Throughout this document, values are a machine-learned model's estimates of what the named functional would produce, not calculations or measurements. Some random noise has been added.

The incremental interstitial binding energy obtained with ML-predicted HSE06 for Mn at an interstitial site added to a complex of one vacancy and two Bi on adjoining lattice sites in Si (remark: all defects neutral) is about 1.82 eV.
Estimated neutral-pair binding energy for the nearest-neighbour configuration of the N_Ge substitutional defect and Cl on the Ge sublattice in germanium (ML-predicted HSE06): 1.79 eV.
The defect-pair binding energy obtained with ML-predicted HSE06 for a complex of Mn on the Si sublattice and an interstitial Sc atom at nearest-neighbour separation in SiGe, ordered as zinc blende (the real alloy is random) (remark: all defects neutral) is 2.2 eV.
Here the pair binding strength (energy by which the neutral pair lies below its separate neutral constituents) for Al on the Si sublattice directly beside Zr substituting for Si in Si is given by ML-predicted HSE06 as 0.5 eV.
Method: ML-predicted HSE06; property: binding energy (drop in energy from two distant neutral defects to one neutral pair); structure: substitutional Zr on the Ge site as a nearest neighbour of an interstitial F atom in germanium; value: 1.6 eV.
Evaluating the incremental binding energy (separate cluster and interstitial minus the combined complex, all neutral) for a single H interstitial bound to a monovacancy with four In substituted in its first shell in germanium with ML-predicted HSE06 gives 0.93 eV.
ML-predicted HSE06 puts the pairing energy (isolated neutral defects minus neutral pair, positive if bound) for the 1NN complex of substitutional F on the Si site with substitutional Li on the Si site in SiGe, ordered as zinc blende (the real alloy is random) at 1.81 eV.
When germanium with Mo on the Ge sublattice sitting right next to vanadium at an interstitial site (remark: all defects neutral) is treated with ML-predicted HSE06, the defect-pair binding energy is about 2.4 eV.
Property: pair binding energy (energy of the isolated neutral defects minus that of the neutral pair); system: an interstitial Ni atom paired with the Li_i defect at nearest-neighbour distance in Ge (Fd-3m); ML-predicted HSE06 value: about 0.7 eV.
Here the neutral-pair binding energy for substitutional Co on the Si site and an interstitial Zn atom in adjacent positions in the SiGe, ordered as zinc blende (the real alloy is random) lattice is given by ML-predicted HSE06 as 2.6 eV.
With the ML-predicted HSE06 functional, the defect-pair binding energy (all species neutral, positive for attraction) for the nearest-neighbour configuration of the Pd_i defect and S on a host lattice site in Ge (Fd-3m) works out to about 1.18 eV.
